Surrogate-model predictions

- Pm-3m RuAl(100) on P63mc CdS(10-10): ML-estimated r2SCAN+rVV10 (remark: this method failed a lab check: work of separation) interfacial work of separation 2.28 J/m^2
- WO3(001) with a TiIr3(100) overlayer: ML-estimated r2SCAN+rVV10 (remark: this method failed a lab check: work of separation) interfacial work of separation 1.76 J/m^2
- Pd3S(110) with a BaAg2(112) overlayer: ML-estimated r2SCAN+rVV10 interfacial work of separation 2.63 J/m^2
- NaCl(100) with an In(110) overlayer: ML-estimated r2SCAN+rVV10 (remark: this method failed a lab check: work of separation) interfacial work of separation 0.24 J/m^2
- CsBr(100) with a ZnCr2O4(100) overlayer: ML-estimated r2SCAN+rVV10 interfacial work of separation 0.95 J/m^2
- CdTe(110) with a TaB(010) overlayer: ML-estimated r2SCAN+rVV10 (remark: this method failed a lab check: work of separation) interfacial work of separation 2.21 J/m^2
- P-3m1 PtSe2(0001) on Pnnm PtGe2(010): ML-estimated r2SCAN+rVV10 interfacial work of separation 0.62 J/m^2
- Co2B(110) with a Mo2C(010) overlayer: ML-estimated r2SCAN+rVV10 interfacial work of separation 5.23 J/m^2
- interface between Au(111) and TiAl-terminated Ti3AlN(001) (antiperovskite structure): ML-estimated r2SCAN+rVV10 (remark: this method has passed no lab check, and failed one on pairs that react) interfacial work of separation 2.97 J/m^2
- TcP3(100) with a tetragonal HfO2(101) overlayer: ML-estimated r2SCAN+rVV10 interfacial work of separation 0.86 J/m^2
- interface between Ag(001) and NbSi2(0001) (C40 structure): ML-estimated r2SCAN+rVV10 (remark: this method has passed no lab check, and failed one on pairs that react) interfacial work of separation 2.31 J/m^2
- interface between Pb(001) and Sr-terminated SrHfO3(010) (orthorhombic perovskite structure): ML-estimated r2SCAN+rVV10 (remark: this method failed a lab check: a work of adhesion's change between two substrates) interfacial work of separation 0.6 J/m^2
- SrMoO4(001) with a NbPd3(001) overlayer: ML-estimated r2SCAN+rVV10 (remark: this method failed a lab check: work of separation) interfacial work of separation 2.17 J/m^2
- InP(110) with a BaMgF4(010) overlayer: ML-estimated r2SCAN+rVV10 interfacial work of separation 0.68 J/m^2
- SiS2(100) with a Ba2MgWO6(111) overlayer: ML-estimated r2SCAN+rVV10 interfacial work of separation 0.35 J/m^2
- In(101) with a Nb3B2(100) overlayer: ML-estimated r2SCAN+rVV10 interfacial work of separation 2.67 J/m^2
- I41/amd MoB(001) on P63/mmc Hf(0001): ML-estimated r2SCAN+rVV10 interfacial work of separation 5.02 J/m^2
- Zr3Al3C5(0001) with a Cu(100) overlayer: ML-estimated r2SCAN+rVV10 interfacial work of separation 2.83 J/m^2
- Yb(100) with a Pd4S(100) overlayer: ML-estimated r2SCAN+rVV10 interfacial work of separation 3.27 J/m^2
- Pm-3m NdB6(111) on R-3m Bi2Te2Se(0001): ML-estimated r2SCAN+rVV10 (remark: this method failed a lab check: work of separation) interfacial work of separation 0.39 J/m^2
- Pa-3 PdSb2(100) on F-43m YPtSb(100): ML-estimated r2SCAN+rVV10 (remark: this method failed a lab check: work of separation) interfacial work of separation 1.72 J/m^2
- NbIr3(110) with a Zr(0001) overlayer: ML-estimated r2SCAN+rVV10 interfacial work of separation 5.73 J/m^2
- MoSi2(101) with a Be(10-10) overlayer: ML-estimated r2SCAN+rVV10 interfacial work of separation 2.83 J/m^2
- P-6m2 NbN(10-10) on P-4m2 AlGaAs2(100) [zincblende (110)]: ML-estimated r2SCAN+rVV10 (remark: this method failed a lab check: work of separation) interfacial work of separation 1.05 J/m^2
- Ag(110) with a TaSi2(0001) overlayer: ML-estimated r2SCAN+rVV10 interfacial work of separation 2.43 J/m^2
- Pm-3m TbMg(111) on Fm-3m Rh(100): ML-estimated r2SCAN+rVV10 interfacial work of separation 4.28 J/m^2
- interface between Zn(0001) and MoB(110) (α-MoB structure): ML-estimated r2SCAN+rVV10 (remark: this method has passed no lab check, and failed one on pairs that react) interfacial work of separation 2.46 J/m^2
- Mo5Si3(100) with a ThSe(100) overlayer: ML-estimated r2SCAN+rVV10 interfacial work of separation 2.85 J/m^2
- I4/mmm BaO2(001) on F-43m GaSb(100): ML-estimated r2SCAN+rVV10 interfacial work of separation 0.53 J/m^2
- Fm-3m ThP(100) on Cmcm HfSi2(001): ML-estimated r2SCAN+rVV10 interfacial work of separation 1.59 J/m^2
- Ge2ON2(010) with a ScB12(111) overlayer: ML-estimated r2SCAN+rVV10 (remark: this method failed a lab check: work of separation) interfacial work of separation 3.48 J/m^2
- Sr2ZnN2(001) with a Cu2ZnSnS4(100) overlayer: ML-estimated r2SCAN+rVV10 interfacial work of separation 0.73 J/m^2